Surrogate-model predictions

Within surrogate r2SCAN+rVV10, ScB12(100) (Fm-3m) on top of Pd(111) (Fm-3m) is found to have a work of interfacial separation of 4.13 J m-2.
Within surrogate r2SCAN+rVV10, IrSi(101) (Pnma) on top of CaCd2As2(10-11) (P-3m1) (remark: this method failed a lab check: work of separation) is found to have a work of interfacial separation of 1.39 J m-2.
Pm-3m ThRh3(110) on I41/amd CaCrO4(101) was studied in surrogate r2SCAN+rVV10 (remark: this method failed a lab check: work of separation), where its work of interfacial separation equals 2.12 J m-2.
Within surrogate r2SCAN+rVV10, YB6(111) (Pm-3m) on top of CuGaSe2(103) (I-42d) (remark: this method failed a lab check: work of separation) is found to have a work of interfacial separation of 0.94 J m-2.
TiSi(001) (Pnma) on top of BN(110) (F-43m) was studied in surrogate r2SCAN+rVV10 (remark: this method failed a lab check: work of separation), where its work of interfacial separation equals 1.42 J m-2.
Within surrogate r2SCAN+rVV10, NbPd3(101) (I4/mmm) on top of SiO2(10-10) (P3_221) (remark: this method failed a lab check: work of separation) is found to have a work of interfacial separation of 3.22 J m-2.
LiO(10-12) (P6_3/mmc) on top of Mg2Ge(110) (Fm-3m) was studied in surrogate r2SCAN+rVV10, where its work of interfacial separation equals 3.08 J m-2.
Within surrogate r2SCAN+rVV10, Be2C(111) (Fm-3m) on top of ZnSiAs2(110) (I-42d) is found to have a work of interfacial separation of 0.54 J m-2.
Within surrogate r2SCAN+rVV10, Pm-3m MgPd(111) on P63/mmc Ru(10-10) is found to have a work of interfacial separation of 3.44 J m-2.
Within surrogate r2SCAN+rVV10, Hf2Si(001) (I4/mcm) on top of Ti2O(10-10) (P-3m1) is found to have a work of interfacial separation of 4.19 J m-2.
Rh(001) on Ga-ended Ti2GaC(0001) (211 MAX structure) was studied in surrogate r2SCAN+rVV10 (remark: this method has passed no lab check, and failed one on pairs that react), where its work of separation (WoS) equals 4.98 J m-2.
P4/mmm TiAl(110) on Pm-3m TaIr3(100) was studied in surrogate r2SCAN+rVV10, where its work of interfacial separation equals 6.56 J m-2.
Within surrogate r2SCAN+rVV10, P-31m Ta2N(11-2-1) on Im-3m Na(110) is found to have a work of interfacial separation of 1.24 J m-2.
Within surrogate r2SCAN+rVV10, V2C(110) (Pbcn) on top of Cd2GeAs4(001) (Pnma) (remark: this method failed a lab check: work of separation) is found to have a work of interfacial separation of 3.4 J m-2.
P63/mmc Pt2B(0001) on P63mc ZnO(11-20) was studied in surrogate r2SCAN+rVV10 (remark: this method failed a lab check: work of separation), where its work of interfacial separation equals 1.76 J m-2.
P-6m2 WC(10-11) on Fm-3m DyH2(110) was studied in surrogate r2SCAN+rVV10, where its work of interfacial separation equals 2.65 J m-2.
Within surrogate r2SCAN+rVV10, CaSe(100) (Fm-3m) on top of Rb2HgO2(001) (I4/mmm) is found to have a work of interfacial separation of 0.45 J m-2.
Within surrogate r2SCAN+rVV10, Y(0001) on ScN(001) (rock salt type) (remark: this method failed its lab check) is found to have a work of separation (WoS) of 1.72 J m-2.
Within surrogate r2SCAN+rVV10, I4/mmm Pt2Si(100) on Cmcm HfGe2(010) is found to have a work of interfacial separation of 2.88 J m-2.
Within surrogate r2SCAN+rVV10, Rh(110) (Fm-3m) on top of Cs2TeCl6(110) (Fm-3m) (remark: this method failed a lab check: work of separation) is found to have a work of interfacial separation of 0.61 J m-2.
Within surrogate r2SCAN+rVV10, BaMoO3(110) (Pm-3m) on top of Ta(111) (Im-3m) is found to have a work of interfacial separation of 2.87 J m-2.
Within surrogate r2SCAN+rVV10, Ba(110) on BN(0001) (layered boron nitride structure) (remark: this method failed its lab check) is found to have a work of separation (WoS) of 0.2 J m-2.
Na(110) (Im-3m) on top of Lu2Sn2O7(110) (Fd-3m) was studied in surrogate r2SCAN+rVV10 (remark: this method failed a lab check: work of separation), where its work of interfacial separation equals 1.79 J m-2.
Nb3Al2C(100) (P4_132) on top of Lu(10-10) (P6_3/mmc) was studied in surrogate r2SCAN+rVV10, where its work of interfacial separation equals 3.51 J m-2.
Hf5Si3(10-10) (P6_3/mcm) on top of TlI(001) (Cmcm) was studied in surrogate r2SCAN+rVV10 (remark: this method failed a lab check: work of separation), where its work of interfacial separation equals 1.4 J m-2.
Within surrogate r2SCAN+rVV10, I4/mmm SrGa4(103) on P-3m1 SrZn2As2(10-11) (remark: this method failed a lab check: work of separation) is found to have a work of interfacial separation of 1.02 J m-2.
Within surrogate r2SCAN+rVV10, YPt2(111) (Fd-3m) on top of Sr3V2O8(0001) (R-3m) (remark: this method failed a lab check: work of separation) is found to have a work of interfacial separation of 2.23 J m-2.
Within surrogate r2SCAN+rVV10, TiTc(110) (Pm-3m) on top of TaSi2(10-10) (P6_422) is found to have a work of interfacial separation of 4.16 J m-2.
Within surrogate r2SCAN+rVV10, Ti3O(0001) (P-31c) on top of Ag3Sn(100) (Pmmn) is found to have a work of interfacial separation of 3.29 J m-2.
Within surrogate r2SCAN+rVV10, HfH2(112) (I4/mmm) on top of Lu(10-10) (P6_3/mmc) is found to have a work of interfacial separation of 2.66 J m-2.
Within surrogate r2SCAN+rVV10, FeB(210) (Pnma) on top of Rh(100) (Fm-3m) is found to have a work of interfacial separation of 4.58 J m-2.
Within surrogate r2SCAN+rVV10, Pnma BiF3(100) on I-42d CuGaS2(110) is found to have a work of interfacial separation of 0.65 J m-2.